Machine-learning estimates, not calculations

Crystal	Space group	System	Theory	Remark	Result
monoclinic HfO2	-	Cu-for-Hf substitution neighboring the Li interstitial (Cu_Hf–Li_i)	ML-HSE	shallow levels aren't counted	transition level above valence band (-1/-2) 2.74 eV
4H-SiC	-	Si vacancy neighboring the Cr interstitial (V_Si–Cr_i)	ML-predicted HSE	shallow levels aren't counted	transition level above valence band (+1/0) 0.91 eV
C	Fd-3m	Be on C's site next to vanadium (V, which isn't a vacancy) on C's site	estimated HSE	shallow levels aren't counted	transition level above valence band (0/-1) 2.16 eV
GaN	-	C-for-N substitution neighboring a F-for-N substitution (C_N–F_N)	ML-predicted HSE	shallow levels aren't counted	transition level above valence band (+1/-1) 3.03 eV
theta-Al2O3	C2/m	C on O's site next to interstitial Cu	surrogate HSE	shallow levels aren't counted	transition level above valence band (+6/+5) 0.41 eV
Ge	-	substitutional Zn dopant neighboring the O interstitial (Zn_Ge–O_i)	ML-estimated HSE	shallow levels aren't counted	transition level above valence band (0/-1) 0.08 eV
MgO	-	Al-for-Mg substitution neighboring the Ni interstitial (Al_Mg–Ni_i)	ML-HSE	shallow levels aren't counted	transition level above valence band (+3/+2) 1.8 eV
AlN	-	C-for-N substitution neighboring a Re-for-Al substitution (C_N–Re_Al)	estimated HSE	shallow levels aren't counted	transition level above valence band (0/-1) 4.18 eV
BN	F-43m	Ga-for-B substitution neighboring a Nb-for-B substitution (Ga_B–Nb_B)	estimated HSE	shallow levels aren't counted	transition level above valence band (+2/+1) 2.74 eV